Machine-learned estimates follow: all values approximate what the named method would give, and none is a calculation or measurement. Some random noise has been added.

With exchange and correlation described by ML-r²SCAN, the work of separation for the Cu (111)-on-LiNbO<sub>3</sub> (11-20) interface carrying 3.7e14 oxygen atoms per square centimetre (remark: not checked against measurements) is about 1.5 J m-2.
The table lists the ML-r2SCAN+rVV10 work of adhesion (energy per area to part the interface into relaxed surfaces, leaving the impurity where the energy is lower) for a layer of In (101) on a substrate of TiSi (001) with fluorine impurities at 9.3e14 cm⁻² sandwiched between them (remark: this method has passed no lab check, and failed one on pairs that react) as about 0.8 J m-2.
According to ML-HSE, the association energy for neutral pair from neutral constituents (positive means attraction) for interstitial Al next to interstitial Cr in zinc-blende SiGe (F-43m, an ordered alloy) equals 1.02 eV.
Property: dopant segregation energy (positive if the dopant prefers the semiconductor interior to every interface site); system: boron on a host lattice site at the plane of contact between NbSi<sub>2</sub> and SiGe (001) (remark: an idealized interface); ML-r²SCAN value: about -0.4 eV.
The ML-HSE functional places the Eb (isolated defects minus complex) for neutral defects for P on La's site next to interstitial Fe in hexagonal La2O3 (P-3m1) at 2.13 eV.
With ML-r²SCAN, the impurity-modified work of separation for the Sn (100)/Ta-terminated Ta<sub>2</sub>N (0001) junction incorporating hydrogen at a coverage of 0.83 ML (remark: not checked against measurements) is 1.8 J m-2.
Checked the ML-HSE binding energy (positive if they attract) (between neutral defects) for the Cd_{Si}-Cr_{Si} associate in zinc blende SiGe (F4̄3m, chemically ordered alloy) and got about 0.45 eV.
ML-r²SCAN predicts the dopant segregation energy for CuGa<sub>2</sub> on Si (111) with substitutional boron at the interface (remark: an idealized interface) to be about -0.8 eV.
The ML-HSE binding energy (neutral defects, positive = bound) for a Cr-on-Zn substitution next to a Fe-on-Zn substitution in B4 ZnO is about 0.8 eV.
Note that the ML-r²SCAN segregation energy (minimum dopant energy over interface sites minus its energy within the semiconductor) for oxygen at an interstitial site at the buried interface of Ni<sub>3</sub>Ge-covered Si (111) (remark: an idealized interface) is about 0.2 eV.
ML-HSE association energy for neutral defects (positive if bound) for Se(As)-Fe(i) in CuAu-I ordered In0.5Ga0.5As (compositionally ordered alloy): about 0.1 eV.
For the best-site segregation energy (interface minus semiconductor interior) of the Fe_i defect in the interfacial region of WSi<sub>2</sub> (MoSi2 type)/Ge (001) (remark: an idealized interface), ML-r²SCAN yields about -3.72 eV.
